Estimates for ideal, clean interfaces

estimated r²SCAN+rVV10 predicts that PrB6(111) grown on Ti2O(10-10) has an ideal work of separation of 4.2 J m⁻².
estimated r²SCAN+rVV10 gives F-43m SiGe(110) on Pmmm KAuO2(010) an ideal work of separation of 0.35 J m⁻².
estimated r²SCAN+rVV10 predicts that CrB(111) grown on RbBr(100) (remark: this method failed a lab check: work of separation) has an ideal work of separation of 0.4 J m⁻².
estimated r²SCAN+rVV10 predicts that ZrTe(10-11) grown on PdAs2(110) has an ideal work of separation of 2.07 J m⁻².
estimated r²SCAN+rVV10 predicts that C2/c CaAl4O7(100) on C2/c SrGa4O7(100) has an ideal work of separation of 2.32 J m⁻².
estimated r²SCAN+rVV10 gives Ta5Si3(211) grown on TmAu(110) an ideal work of separation of 2.88 J m⁻².
estimated r²SCAN+rVV10 predicts that Nb(110) grown on BaAu2P4(001) (remark: this method failed a lab check: work of separation) has an ideal work of separation of 3.7 J m⁻².
estimated r²SCAN+rVV10 gives P4/mmm NbRu(101) on P42/mnm GeO2(101) (remark: this method failed a lab check: work of separation) an ideal work of separation of 3.65 J m⁻².
estimated r²SCAN+rVV10 predicts that Pbcn CaNb2O6(100) on Immm CsS(011) has an ideal work of separation of 0.93 J m⁻².
estimated r²SCAN+rVV10 gives SrMg(111) grown on Ti5Si3(10-10) an ideal work of separation of 2 J m⁻².
estimated r²SCAN+rVV10 gives P-3m1 Sc2C(0001) on Ibam SiS2(100) (remark: this method failed a lab check: work of separation) an ideal work of separation of 1.42 J m⁻².
estimated r²SCAN+rVV10 predicts that Sr2In2O5(100) grown on MgRh2O4(100) has an ideal work of separation of 3.17 J m⁻².
estimated r²SCAN+rVV10 gives TiSi2(010) [Cmcm] grown on Nb4AlC3(0001) an ideal work of separation of 4.32 J m⁻².
estimated r²SCAN+rVV10 gives MgAu(110) grown on TlInSe2(110) (remark: this method failed a lab check: work of separation) an ideal work of separation of 0.96 J m⁻².
estimated r²SCAN+rVV10 gives Ta(110) grown on LiZnP(110) (remark: this method failed a lab check: work of separation) an ideal work of separation of 2.64 J m⁻².
estimated r²SCAN+rVV10 gives Pt3Sn(111) on K-ended KMgF3(001) (cubic perovskite structure) (remark: this method failed a lab check: a work of adhesion's change between two substrates) an ideal work of separation of 0.39 J m⁻².